formula, space group, system, functional, remark, result
Sr5Sb3Br, P2_1, -, ML-r2SCAN+rVV10, -, estimated E_gap 1.21 eV
Li2TiSi2Ni2, C2/c, (110) slab, ML-r2SCAN meta-GGA, -, vacuum work function 3.12 eV
amorphous Al2O3-HfO2-Ta2O5 (molar ratio 31.2:61.1:7.6), -, -, ML-r2SCAN meta-GGA, a learned potential made the glass, DC dielectric constant 14.5
InGaSb2 (100) [zincblende (110)]/PtO2 (110) interface, -, -, ML-r2SCAN+rVV10 with HSE06 band edges, -, valence band offset (InGaSb2 relative to PtO2) 1.04 eV
Ga (010) on top of Si3N4 (0001) (α-silicon nitride type), -, -, ML-r2SCAN+rVV10, this method failed a lab check, work of separation 1.54 J/m²
Li2PbSiO4, I-42m, -, ML-r2SCAN meta-GGA, -, electronic contribution to the dielectric constant from r2SCAN 3.99
NiMn2MgO6, P1, -, ML-r2SCAN+U, -, G 99 GPa
ZnTc2Ti, Fm-3m, -, ML-r2SCAN meta-GGA, -, estimated E_gap 0.00 eV
MgSb4Te4, R3m, -, ML-r2SCAN+rVV10, -, G 19.3 GPa
NbZr2Y, P4/mmm, "pair of Y_Nb and Nb_Y antisite defects, charge: 0", ML-r2SCAN meta-GGA, -, antisite pair formation energy (nearby sites) 0.74 eV
Ga2F7, P2_1/m, -, ML-r2SCAN+rVV10, -, m_e* 3.6 m_e
RuAl(110) on Sc2Si2O7(111) (thortveitite structure), -, -, ML-r2SCAN+rVV10, this method failed a lab check, work of separation 1.10 J/m²
VLiK2O4, C2/m, -, ML-r2SCAN meta-GGA, -, hole effective mass m_h* 7.4 m_e
FeBe3Te4Sn8P16, I-4, -, ML-HSE06 hybrid DFT, -, estimated E_gap 0.63 eV
In2PdMg, Pnma, (211) slab, ML-r2SCAN meta-GGA, -, γ_surf 0.76 J/m²
PdSn2AgZn2Ca, R3m, -, ML-GGA-PBEsol, -, bulk modulus B 71 GPa